Estimated by a model fitted to DFT

Formula  Theory  Remark  Work of separation [J m-2]
Mo(110)–zinc blende-type SiC(110) interface  ML-r²SCAN+rVV10  this method failed its lab check  4